Properties predicted by machine learning for materials that may not exist (not calculations)

Mn₃CrN [Pm3̄m] by ML-DFT (r2SCAN) → vibrational free energy (1000 K) -302 meV/atom
Fe₃AuN [Pm3̄m] by ML-DFT (r2SCAN) → vibrational free energy (1000 K) -326 meV/atom
MgZn₂Sb₂ [P3̄m1] by ML-DFT (r2SCAN) → vibrational free energy (1000 K) -489 meV/atom
Cs3TiS(CS3)(S2)2 [Cm] by ML-DFT (r2SCAN) → vibrational free energy (1000 K) -400 meV/atom
BTe [R-3m] by ML-r2SCAN+rVV10 → vibrational free energy (1000 K) -252 meV/atom
Ca₄Lu₃Ta₄GaO₂₀ [C2/c] by ML-DFT (r2SCAN) → vibrational free energy (1000 K) -233 meV/atom
NaCaSb [P3̄m1] by ML-r2SCAN+rVV10 → vibrational free energy (1000 K) -453 meV/atom
Mg₉Cd₉In₃TePt₃ [P4mm] by ML-DFT (r2SCAN) → vibrational free energy (1000 K) -472 meV/atom
MnNbTlO₆ [Cm] by ML-r2SCAN+U → vibrational free energy (1000 K) -218 meV/atom
AlHf₄N₅ [P3m1] by ML-DFT (r2SCAN) → vibrational free energy (1000 K) -226 meV/atom
Pr₂ThS₅ [Pnma] by ML-DFT (r2SCAN) → vibrational free energy (1000 K) -380 meV/atom
Ba₂Nb₂O₇ [C2/m] by ML-DFT (r2SCAN) → vibrational free energy (1000 K) -296 meV/atom